These calculated values have been blurred a little, so none is exact.

In the case of Pb_Ge at the GaAs/Ge(001) heterointerface (1.55×10¹⁴ per cm²), the band offset shift (GaAs − Ge) from approximate HSE06 hybrid DFT is about 0.10 eV.
Method: approximate HSE06 hybrid DFT; property: change in band lineup (In₀.₅Al₀.₅As minus In₀.₅Ga₀.₅As); structure: In₀.₅Al₀.₅As on In₀.₅Ga₀.₅As(001) with Cl incorporated interstitially at the interface (1.44×10¹⁴ per cm²); value: about 0.0 eV.
The table lists the approximate r2SCAN meta-GGA band offset shift (Si₀.₅Ge₀.₅ − Si) for Si₀.₅Ge₀.₅ on (110) Si with C substitution for either Ge or Si at the interface (0.6×10¹⁴ per cm²) (remark: the alloy is an ordered stand-in) as 0.0 eV.
For reference, the approximate HSE06 hybrid DFT band offset shift (Si₀.₅Ge₀.₅ − Si) for Si₀.₅Ge₀.₅ on (001) Si with N substitution for either Ge or Si at the interface (1.69×10¹⁴ per cm²) (remark: another sort of site lies lower; the alloy is an ordered stand-in) is 0.0 eV.
The predicted change in band lineup (InAs minus GaSb) for scandium occupying the gallium site at the boundary between the InAs layer and the underlying GaSb(001) (1.33×10¹⁴ per cm²), using approximate r2SCAN meta-GGA, is about 0.0 eV.
